Surrogate-model predictions

Compound	Symmetry	Case	Method	Remark	Result
alpha-Al2O3	R-3c	Cd on Al's site next to Y on Al's site	surrogate HSE	shallow levels aren't counted	transition level above valence band (+1/0) 0.59 eV
monoclinic HfO2	P21/c	Te on O's site next to interstitial O	surrogate HSE	shallow levels aren't counted	transition level above valence band (+6/+4) 0.77 eV
w-AlN	-	complex of Te incorporated on the N sublattice and Mn incorporated on the Al sublattice (Te_{N}–Mn_{Al})	ML-predicted HSE	shallow levels aren't counted	transition level above valence band (+1/0) 2.19 eV
wurtzite GaN	P6₃mc, hexagonal	complex of C in an interstitial position and P incorporated on the Ga sublattice (Cᵢ–P_{Ga})	ML-estimated HSE	shallow levels aren't counted	transition level above valence band (+2/+1) 1.68 eV
monoclinic ordered Hf₀.₅Zr₀.₅O₂	Pc, monoclinic	complex of Na incorporated on the Hf sublattice and C incorporated on the O sublattice (Na_{Hf}–C_{O}), long-range-ordered alloy	surrogate HSE	shallow levels aren't counted	transition level above valence band (-3/-5) 4.02 eV
3C-SiC	F-43m	Fe on Si's site next to Ti on Si's site	ML-predicted HSE	shallow levels aren't counted	transition level above valence band (+1/0) 0.47 eV